# Machine-learning estimates for known or invented materials (not simulated directly)

[ML-r2SCAN+rVV10 with HSE06 band edges] GaPO4(01−12) (berlinite type) covered by Ni(001): electron barrier = 2.49 eV